Surrogate-model predictions (not calculations)

## a-Ge0.7Ti0.3O2/4H-SiC insulator-semiconductor interface
ML-r2SCAN with hybrid band edges results
remark: a learned potential made the glass; this method failed a lab check
electron barrier height: 0.48 eV

## a-Sr0.7Hf0.3O1.3/1L MoSe2 insulator-semiconductor interface
ML-r2SCAN with hybrid band edges results
remark: a learned potential made the glass; this method failed a lab check
electron barrier height: 3.11 eV

## amorphous Y0.7Tb0.3O1.5 on SiGe
ML-r2SCAN with hybrid band edges results
remark: a learned potential made the glass; this method failed a lab check; 4f levels left out
electron barrier height: 1.91 eV

## a-Si0.7Y0.3O1.85/InAlAs2 insulator-semiconductor interface
ML-r2SCAN with hybrid band edges results
remark: a learned potential made the glass; this method failed a lab check
electron barrier height: 2.74 eV

## a-HfO1.71N0.19/4H-SiC insulator-semiconductor interface
ML-r2SCAN with hybrid band edges results
remark: a learned potential made the glass; this method failed a lab check
electron barrier height: 0.63 eV

## a-Nb0.9Ti0.1O2.45/1L WSe2 insulator-semiconductor interface
ML-r2SCAN with hybrid band edges results
remark: a learned potential made the glass; this method failed a lab check
electron barrier height: -0.50 eV

## amorphous AlInO3 on 4H-SiC
ML-r2SCAN with hybrid band edges results
remark: a learned potential made the glass; this method failed a lab check
electron barrier height: -1.37 eV

## amorphous Ge0.5Ta0.5S1.37N0.59 on 4H-SiC
ML-r2SCAN with hybrid band edges results
remark: a learned potential made the glass; this method failed a lab check
electron barrier height: 0.33 eV

## a-Sc0.7B0.3O1.5/GaN insulator-semiconductor interface
ML-r2SCAN with hybrid band edges results
remark: a learned potential made the glass; this method failed a lab check
electron barrier height: 2.42 eV

## a-Zr0.7Lu0.3O1.59N0.18/GaN insulator-semiconductor interface
ML-r2SCAN with hybrid band edges results
remark: a learned potential made the glass; this method failed a lab check
electron barrier height: 1.19 eV

## a-Al0.5Ga0.5O1.09N0.27/4H-SiC insulator-semiconductor interface
ML-r2SCAN with hybrid band edges results
remark: a learned potential made the glass; this method failed a lab check
electron barrier height: -0.40 eV

## a-Sc0.5Ti0.5O1.07N0.46/GaN insulator-semiconductor interface
ML-r2SCAN with hybrid band edges results
remark: a learned potential made the glass; this method failed a lab check
electron barrier height: 0.47 eV

## amorphous Hf0.7B0.3O1.85 on 3C-SiC
ML-r2SCAN with hybrid band edges results
remark: a learned potential made the glass; this method failed a lab check
electron barrier height: 2.59 eV

## a-Al0.7Ta0.3O1.8/SiGe insulator-semiconductor interface
ML-r2SCAN with hybrid band edges results
remark: a learned potential made the glass; this method failed a lab check
electron barrier height: 1.67 eV

## a-BO1.09N0.27/1L WS2 insulator-semiconductor interface
ML-r2SCAN with hybrid band edges results
remark: a learned potential made the glass; this method failed a lab check
electron barrier height: 2.97 eV

## a-P0.8Hf0.2O1.6/Ge insulator-semiconductor interface
ML-r2SCAN with hybrid band edges results
remark: a learned potential made the glass; this method failed a lab check
electron barrier height: 4.39 eV

## a-P0.7Al0.3O2.2/SiGe3 insulator-semiconductor interface
ML-r2SCAN with hybrid band edges results
remark: a learned potential made the glass; this method failed a lab check
electron barrier height: 4.22 eV

## a-Al0.8Ca0.2O1.02N0.25/Si insulator-semiconductor interface
ML-r2SCAN with hybrid band edges results
remark: a learned potential made the glass; this method failed a lab check
electron barrier height: 1.39 eV

## a-Si0.9B0.1O0.78N0.78/1L MoS2 insulator-semiconductor interface
ML-r2SCAN with hybrid band edges results
remark: a learned potential made the glass; this method failed a lab check
electron barrier height: 2.55 eV

## amorphous Ho0.8Nb0.2O1.7 on GaN
ML-r2SCAN with hybrid band edges results
remark: a learned potential made the glass; this method failed a lab check; 4f levels left out
electron barrier height: 1.29 eV

## a-Nd2Ti2O7/4H-SiC insulator-semiconductor interface
ML-r2SCAN with hybrid band edges results
remark: a learned potential made the glass; this method failed a lab check; 4f levels left out
electron barrier height: -0.11 eV

## a-Al0.7Lu0.3O1.5/GaN insulator-semiconductor interface
ML-r2SCAN with hybrid band edges results
remark: a learned potential made the glass; this method failed a lab check
electron barrier height: 2.17 eV

## a-Ti0.8Ge0.2O1.71N0.19/GaN insulator-semiconductor interface
ML-r2SCAN with hybrid band edges results
remark: a learned potential made the glass; this method failed a lab check
electron barrier height: 0.72 eV

## a-Ti0.6Tm0.4O1.8/4H-SiC insulator-semiconductor interface
ML-r2SCAN with hybrid band edges results
remark: a learned potential made the glass; this method failed a lab check; 4f levels left out
electron barrier height: -0.28 eV

## a-Tb0.7Zr0.3ON0.43/GaN insulator-semiconductor interface
ML-r2SCAN with hybrid band edges results
remark: a learned potential made the glass; this method failed a lab check; 4f levels left out
electron barrier height: 0.97 eV

## a-Th0.9Ga0.1O1.95/GaN insulator-semiconductor interface
ML-r2SCAN with hybrid band edges results
remark: a learned potential made the glass; this method failed a lab check
electron barrier height: 1.78 eV

## a-Sr0.8In0.2O1.1/GaN insulator-semiconductor interface
ML-r2SCAN with hybrid band edges results
remark: a learned potential made the glass; this method failed a lab check
electron barrier height: 0.47 eV

## a-Y0.7B0.3O1.5/InP insulator-semiconductor interface
ML-r2SCAN with hybrid band edges results
remark: a learned potential made the glass; this method failed a lab check
electron barrier height: 2.93 eV

## a-In0.6Ta0.4O1.9/InSb insulator-semiconductor interface
ML-r2SCAN with hybrid band edges results
remark: a learned potential made the glass; this method failed a lab check
electron barrier height: 1.45 eV

## amorphous Y0.6Ho0.4O1.5 on monolayer WSe2
ML-r2SCAN with hybrid band edges results
remark: a learned potential made the glass; this method failed a lab check; 4f levels left out
electron barrier height: 2.66 eV

## a-Ta0.7La0.3O2.2/Ge insulator-semiconductor interface
ML-r2SCAN with hybrid band edges results
remark: a learned potential made the glass; this method failed a lab check
electron barrier height: 2.14 eV

## amorphous Nb0.9Ta0.1O2.5 on 4H-SiC
ML-r2SCAN with hybrid band edges results
remark: a learned potential made the glass; this method failed a lab check
electron barrier height: -0.17 eV